Estimated by a model fitted to DFT

{"formula": "diamond cubic Si", "sg": "Fd-3m, cubic", "case": "Sb_Si–Mg_Si pair", "xc": "ML-HSE", "binding energy Eb (positive if bound) for (Mg_Si–Sb_Si) (q = -1) from Mg_Si (q = -2) + Sb_Si (q = +1) [eV]": 1.19}
{"formula": "alpha-Al2O3", "sg": "R-3c, rhombohedral", "case": "Fe_Al–F_O pair", "xc": "ML-predicted HSE", "binding energy Eb (positive if bound) for (F_O–Fe_Al) (q = +3) from F_O (q = +1) + Fe_Al (q = +2) [eV]": -0.89}
{"formula": "beta-SiC", "case": "complex of the chromium interstitial and a vanadium atom occupying a silicon lattice site", "xc": "ML-estimated HSE", "binding energy Eb (positive if bound) for EF = Ev + Eg/2 [eV]": 1.38}
{"formula": "ZB GaAs", "case": "Si_Ga–In_Ga pair", "xc": "ML-HSE", "binding energy Eb (positive if bound) for p-type limit, EF = Ev [eV]": 0.02}
{"formula": "wurtzite AlN", "sg": "P6_3mc, hexagonal", "case": "Mg_Al–In_Al pair", "xc": "ML-HSE", "binding energy Eb (positive if bound) for neutral pair from neutral constituents [eV]": 0}
{"formula": "baddeleyite-type HfO2", "case": "C_i–Sn_Hf pair", "xc": "ML-estimated HSE", "binding energy Eb (positive if bound) for neutral pair from neutral constituents [eV]": 0.42}
{"formula": "anatase TiO2", "sg": "I4_1/amd, tetragonal", "case": "N_i–N_O pair", "xc": "ML-estimated HSE", "binding energy Eb (positive if bound) for neutral pair from neutral constituents [eV]": 1.74}
{"formula": "2H-MoS2", "sg": "P6_3/mmc, hexagonal", "case": "Ti_Mo–Ge_Mo pair", "xc": "surrogate HSE", "binding energy Eb (positive if bound) for neutral pair from neutral constituents [eV]": 0.06}
{"formula": "zincite (ZnO)", "case": "Ni_Zn–N_O pair", "xc": "ML-estimated HSE", "binding energy Eb (positive if bound) for EF = Ev + Eg/2 [eV]": 0.37}
{"formula": "fluorite CaF2", "case": "H_i–C_F pair", "xc": "surrogate HSE", "binding energy Eb (positive if bound) for neutral pair from neutral constituents [eV]": 4.6}
{"formula": "monoclinic ZrO2", "case": "Re_Zr–Al_Zr pair", "xc": "ML-predicted HSE", "binding energy Eb (positive if bound) for (Al_Zr–Re_Zr) (q = +2) from Al_Zr (q = -1) + Re_Zr (q = +3) [eV]": 0.93}
{"formula": "tetragonal SrTiO3", "case": "Sn_Ti–Mg_Ti pair", "xc": "estimated HSE", "binding energy Eb (positive if bound) for (Mg_Ti–Sn_Ti) (q = 0) from Mg_Ti (q = 0) + Sn_Ti (q = 0) [eV]": 0.05}